Machine-learning estimates, not calculations

Cu3Sn (001) (Pmmn) on Co2FeAl (100) (Fm-3m) by ML-predicted r²SCAN+rVV10 => work of separation 3.28 J/m²
Co (0001) (P63/mmc) on TaNi3 (100) (Pmmn) by ML-predicted r²SCAN+rVV10 => work of separation 4.56 J/m²
Fm-3m TiN(100) on Pmmn TaNi3(001) by ML-predicted r²SCAN+rVV10 => work of separation 2.66 J/m²
SiC2N4 (100) (Pn-3m) on Li3Sb (100) (Fm-3m) by ML-predicted r²SCAN+rVV10 => work of separation 1.54 J/m²
GaAs (111)B (F-43m) on InP (111)A (F-43m) by ML-predicted r²SCAN+rVV10 => work of separation 2.23 J/m²
NdCd (100) (Pm-3m) on Co2MnSi (110) (Fm-3m) by ML-predicted r²SCAN+rVV10 => work of separation 3.15 J/m²
SrHBr (001) (P4/nmm) on Ca2Si (100) (Pnma) by ML-predicted r²SCAN+rVV10 => work of separation 0.31 J/m²
La (0001) (P63/mmc) on PbTe (100) (Fm-3m) by ML-predicted r²SCAN+rVV10 (remark: this method failed a lab check: work of separation) => work of separation 1.62 J/m²
La2BiO2 (103) (I4/mmm) on BaAg2 (011) (Imma) by ML-predicted r²SCAN+rVV10 => work of separation 0.83 J/m²
OsP2 (010) (Pnnm) on Sr3P4 (110) (Fdd2) by ML-predicted r²SCAN+rVV10 => work of separation 1.17 J/m²
ScSb (100) (Fm-3m) on SrP (10-10) (P-62m) by ML-predicted r²SCAN+rVV10 (remark: this method failed a lab check: work of separation) => work of separation 1.09 J/m²
C2/m Ni3Sn4(001) on Pm-3m YMg(100) by ML-predicted r²SCAN+rVV10 => work of separation 2.53 J/m²
I4/mcm Mo2B(001) on Pm-3m LaMg(100) by ML-predicted r²SCAN+rVV10 => work of separation 3.26 J/m²
TiB2 (10-11) (P6/mmm) on WN (10-10) (P-6m2) by ML-predicted r²SCAN+rVV10 => work of separation 2.86 J/m²
Immm CsO(011) on Immm Sr2PdO3(001) by ML-predicted r²SCAN+rVV10 => work of separation 0.32 J/m²
TiGe2 (010) (Fddd) on HoRh (110) (Pm-3m) by ML-predicted r²SCAN+rVV10 => work of separation 2.62 J/m²